{"compound": "ZnInScTe2S2", "space_group": "P1", "method": "ML-r2SCAN", "birefringence": 0.24}
{"compound": "Ga4Ti3O12", "space_group": "P1", "method": "ML-r2SCAN", "birefringence": 0.14}
{"compound": "NaIrF5", "space_group": "C2/c", "method": "ML-HSE06", "birefringence": 0.08}
{"compound": "PdSe8Cl2", "space_group": "Pbca", "method": "ML-HSE06", "birefringence": 0.44}
{"compound": "Al2Tl2Ge2Se5S", "space_group": "Cmc21", "method": "ML-r2SCAN", "birefringence": 0.26}
{"compound": "Sr2HgSe3", "space_group": "Cc", "method": "ML-r2SCAN+rVV10 and PBEsol+U", "birefringence": 0.10}
{"compound": "Mg2Ti5O12", "space_group": "Ima2", "method": "ML-r2SCAN, of the electrons alone, at long wavelengths", "birefringence": 0.15}
{"compound": "Cs2La2O(AsO4)2", "space_group": "P-1", "method": "ML-HSE06", "birefringence": 0.04}
{"compound": "MgBi7MoBr7F50", "space_group": "P21", "method": "ML-HSE06", "birefringence": 0.06}
{"compound": "Na2SeO4", "space_group": "Pnma", "method": "ML-r2SCAN", "birefringence": 0.02}
{"compound": "CaTiO3", "space_group": "R-3", "method": "ML-HSE06", "birefringence": 0.19}
{"compound": "RbGdTiO4", "space_group": "P-421m", "method": "ML-HSE06", "birefringence": 0.12}
{"compound": "CuAlTeSe", "space_group": "I212121", "method": "ML-HSE06, of the electrons alone, at long wavelengths", "birefringence": 0.01}
{"compound": "Ba2MgCuCr2F14", "space_group": "C2/c", "method": "ML-HSE06", "birefringence": 0.02}
{"compound": "ScWO4", "space_group": "Cmmm", "method": "ML-HSE06", "birefringence": 0.28}
{"compound": "La2GaSbO7", "space_group": "Imma", "method": "ML-r2SCAN+U and HSE06", "birefringence": 0.03}
{"compound": "PbCuF6", "space_group": "P-1", "method": "ML-r2SCAN and HSE06", "birefringence": 0.06}
{"compound": "AgNbF6", "space_group": "P42/mcm", "method": "ML-HSE06", "birefringence": 0.02}
{"compound": "CaSc3O7", "space_group": "Pnma", "method": "ML-HSE06", "birefringence": 0.19}
{"compound": "Sr2AgN", "space_group": "R3m", "method": "ML-r2SCAN", "birefringence": 0.50}
{"compound": "Pb5TeS4", "space_group": "P21/c", "method": "ML-r2SCAN+rVV10 and PBEsol+U", "birefringence": 0.06}
{"compound": "AuLaF6", "space_group": "P21", "method": "ML-HSE06", "birefringence": 0.09}
{"compound": "AgGaO(SeO4)", "space_group": "C2/c", "method": "ML-r2SCAN", "birefringence": 0.10}
{"compound": "Hg3SrN2F2", "space_group": "Cm", "method": "ML-HSE06", "birefringence": 0.34}
{"compound": "InOF3", "space_group": "Cm", "method": "ML-r2SCAN+U+rVV10 and HSE06", "birefringence": 0.06}
{"compound": "LiPa3Tl4HgF24", "space_group": "P-31c", "method": "ML-HSE06", "birefringence": 0.02}
{"compound": "YAlSc2O8", "space_group": "P1", "method": "ML-HSE06", "birefringence": 0.12}
{"compound": "WMnSc2O6", "space_group": "P21/c", "method": "ML-HSE06", "birefringence": 0.10}
{"compound": "Ba2Sr2SnGeO8", "space_group": "Ibam", "method": "ML-HSE06", "birefringence": 0.02}
{"compound": "K2Sc4SnO9", "space_group": "R-3m", "method": "ML-HSE06", "birefringence": 0.16}
{"compound": "Sn(SeO3)2", "space_group": "P21/c", "method": "ML-HSE06", "birefringence": 0.12}
{"compound": "Ba7SrPb8Se24", "space_group": "P2/m", "method": "ML-HSE06", "birefringence": 0.17}